Machine-learning estimates, not calculations

crystal & functional & remark & work of separation W$_{sep}$ [J/m²] \\
\hline
I4/mcm Hf2Ge(211) on Im-3m Cr(100) & ML-predicted r²SCAN+rVV10 & - & 2.97 \\
V$_{3}$Sb(111) grown on InN(10$\bar{1}$0) & ML-predicted r²SCAN+rVV10 & this method failed a lab check: work of separation & 3.42 \\
Cmcm CaAg(010) on P4/mmm MnGa(001) & ML-predicted r²SCAN+rVV10 & - & 1.96 \\
Fe(111) grown on Ir$_{2}$Si(001) & ML-predicted r²SCAN+rVV10 & - & 4.07 \\
Ti(0001) grown on Sr$_{2}$Ru$_{3}$O$_{10}$(100) & ML-predicted r²SCAN+rVV10 & - & 5.49 \\
CrO$_{2}$(110) grown on CuGaO$_{2}$(01$\bar{1}$2) & ML-predicted r²SCAN+rVV10 & this method failed a lab check: work of separation & 1.45 \\
Ir(111) on TiC(001) (rock salt structure) & ML-predicted r²SCAN+rVV10 & this method has passed no lab check, and failed one on pairs that react & 3.47 \\
Cu(110) grown on V$_{3}$Sn(110) & ML-predicted r²SCAN+rVV10 & - & 4.26 \\